Estimates for ideal, clean interfaces

{"compound": "ditantalum silicide (112) [I4/mcm]/barium aluminate (10-10) [P6322] interface", "method": "ML-estimated r2SCAN+rVV10", "remark": "this method failed a lab check: work of separation", "ideal work of separation [J/m²]": 2.52}
{"compound": "hafnium disilicide (001) [Cmcm]/rubidium iodide (100) [Fm-3m] interface", "method": "ML-estimated r2SCAN+rVV10", "remark": "this method failed a lab check: work of separation", "ideal work of separation [J/m²]": 0.37}
{"compound": "VNi3 (001) [I4/mmm]/germanium monosulfide (001) [Pnma] interface", "method": "ML-estimated r2SCAN+rVV10", "remark": "this method failed a lab check: work of separation", "ideal work of separation [J/m²]": 2.27}
{"compound": "C2/m Ca3V2O8(100) on I-42d CaGeN2(100)", "method": "ML-estimated r2SCAN+rVV10", "ideal work of separation [J/m²]": 1.94}
{"compound": "titanium disilicide (001) [Fddd]/molybdenum disilicide (101) [I4/mmm] interface", "method": "ML-estimated r2SCAN+rVV10", "ideal work of separation [J/m²]": 3.25}
{"compound": "dimolybdenum carbide (101) [Pbcn]/platinum ditelluride (0001) [P-3m1] interface", "method": "ML-estimated r2SCAN+rVV10", "ideal work of separation [J/m²]": 2.09}
{"compound": "actinium (100) [Fm-3m]/LiPd (10-11) [P-6m2] interface", "method": "ML-estimated r2SCAN+rVV10", "ideal work of separation [J/m²]": 1.9}
{"compound": "rhenium (0001) [P63/mmc]/zinc sulfide (0001)A [P63mc] [4H polytype] interface", "method": "ML-estimated r2SCAN+rVV10", "remark": "this method failed a lab check: work of separation", "ideal work of separation [J/m²]": 2.07}
{"compound": "Fm-3m Rb2Se(110) on Pnma NdRhO3(001)", "method": "ML-estimated r2SCAN+rVV10", "ideal work of separation [J/m²]": 1.12}
{"compound": "cobalt disilicide (111) [Fm-3m]/molybdenum disilicide (110) [I4/mmm] interface", "method": "ML-estimated r2SCAN+rVV10", "ideal work of separation [J/m²]": 3.02}
{"compound": "LaRh2 (111) [Fd-3m]/yttrium disilicide (001) [I41/amd] interface", "method": "ML-estimated r2SCAN+rVV10", "ideal work of separation [J/m²]": 3.36}
{"compound": "cobalt (0001) [P63/mmc]/titanium monosilicide (110) [Pnma] interface", "method": "ML-estimated r2SCAN+rVV10", "ideal work of separation [J/m²]": 3.52}
{"compound": "YGa2 (10-11) [P6/mmm]/BaCu2Se2 (100) [Pnma] interface", "method": "ML-estimated r2SCAN+rVV10", "remark": "this method failed a lab check: work of separation", "ideal work of separation [J/m²]": 2}
{"compound": "P63/mmc Na3As(0001) on P63/mmc WSe2(0001)", "method": "ML-estimated r2SCAN+rVV10", "ideal work of separation [J/m²]": 0.37}
{"compound": "Fm-3m Co(110) on P63/mmc Nb2GaC(0001)", "method": "ML-estimated r2SCAN+rVV10", "ideal work of separation [J/m²]": 4.72}
{"compound": "tantalum dioxide (100) [P42/mnm]/terbium arsenide (100) [Fm-3m] interface", "method": "ML-estimated r2SCAN+rVV10", "ideal work of separation [J/m²]": 0.91}
{"compound": "titanium diselenide (0001) [P-3m1]/titanium (10-10) [P63/mmc] interface", "method": "ML-estimated r2SCAN+rVV10", "ideal work of separation [J/m²]": 2.62}
{"compound": "strontium zirconate (001) [Pnma]/lanthanum tantalate (100) [P21/c] interface", "method": "ML-estimated r2SCAN+rVV10", "ideal work of separation [J/m²]": 1.27}
{"compound": "Cmcm CaAg(111) on I4/mcm Cr5B3(112)", "method": "ML-estimated r2SCAN+rVV10", "ideal work of separation [J/m²]": 2.55}
{"compound": "trichromium silicide (100) [Pm-3n]/indium bismuthide (001) [P4/nmm] interface", "method": "ML-estimated r2SCAN+rVV10", "ideal work of separation [J/m²]": 1.89}
{"compound": "Zr2Ni (211) [I4/mcm]/Co2AlSi2 (11-20) [P-3m1] interface", "method": "ML-estimated r2SCAN+rVV10", "ideal work of separation [J/m²]": 3.7}
{"compound": "carbon (0001) [P63/mmc]/Hf5Te4 (110) [I4/m] interface", "method": "ML-estimated r2SCAN+rVV10", "ideal work of separation [J/m²]": 0.41}
{"compound": "CuAu (001) [P4/mmm]/PbBi2S4 (001) [Pnma] interface", "method": "ML-estimated r2SCAN+rVV10", "remark": "this method failed a lab check: work of separation", "ideal work of separation [J/m²]": 1.81}
{"compound": "tantalum diboride (0001) [P6/mmm]/tantalum borate (100) [I41/amd] interface", "method": "ML-estimated r2SCAN+rVV10", "remark": "this method failed a lab check: work of separation", "ideal work of separation [J/m²]": 2.26}